Estimates for ideal, clean interfaces

TiAl(110) (P4/mmm)/Ru4Si3(001) (Pnma)
functional: ML-predicted r2SCAN+rVV10
work of interfacial separation: 4.07 J/m2

P63/mcm Hf5Ge3(0001) on Fm-3m Au(111)
functional: ML-predicted r2SCAN+rVV10
work of interfacial separation: 3.57 J/m2

P42/mnm IrO2(101) on P-3m1 TiS2(0001)
functional: ML-predicted r2SCAN+rVV10
remark: this method failed a lab check: work of separation
work of interfacial separation: 0.41 J/m2

ThO2(110)/AgMg(110) interface
functional: ML-predicted r2SCAN+rVV10
remark: this method failed a lab check: a work of adhesion's change between two substrates
work of separation (WoS): 0.97 J/m2